ML-r2SCAN gives hexagonal Ga<sub>3</sub>Mg<sub>3</sub>NiRh<sub>2</sub> (P-62m) a resistivity times mean free path of 13.8 ×10⁻¹⁶ Ω m². ML-r2SCAN predicts that hexagonal Ga<sub>2</sub>In<sub>2</sub>Mn<sub>3</sub>Sn<sub>2</sub>Zn<sub>3</sub> (P6/mmm) has a resistivity times mean free path of 18.5 ×10⁻¹⁶ Ω m². ML-r2SCAN predicts that cubic CuInPdSc (F-43m) has a resistivity times mean free path of 11.5 ×10⁻¹⁶ Ω m². ML-r2SCAN predicts that rhombohedral Hf<sub>18</sub>LaMn<sub>3</sub>Ru<sub>16</sub> (R-3m) has a resistivity times mean free path of 29.1 ×10⁻¹⁶ Ω m². ML-r2SCAN predicts that MgAg6In5 (C2/m) has a resistivity times mean free path of 11.2 ×10⁻¹⁶ Ω m². ML-r2SCAN predicts that orthorhombic Al<sub>8</sub>CuPd<sub>4</sub> (Pmm2) has a resistivity times mean free path of 16.2 ×10⁻¹⁶ Ω m². ML-r2SCAN predicts that tetragonal CoCu<sub>4</sub>O<sub>4</sub> (I-42m) has a resistivity times mean free path of 139 ×10⁻¹⁶ Ω m². ML-r2SCAN predicts that orthorhombic GeRuTm (Pnma) has a resistivity times mean free path of 17.4 ×10⁻¹⁶ Ω m². ML-r2SCAN predicts that BiSb2As (R3m) has a resistivity times mean free path of 74 ×10⁻¹⁶ Ω m². ML-r2SCAN predicts that tetragonal HfInSc<sub>6</sub> (P4/mmm) has a resistivity times mean free path of 29.3 ×10⁻¹⁶ Ω m². ML-r2SCAN+rVV10 gives Ba8Pt3Ag (R-3m) a resistivity times mean free path of 36.7 ×10⁻¹⁶ Ω m². ML-r2SCAN predicts that cubic CaCuMgY (F-43m) has a resistivity times mean free path of 13.9 ×10⁻¹⁶ Ω m².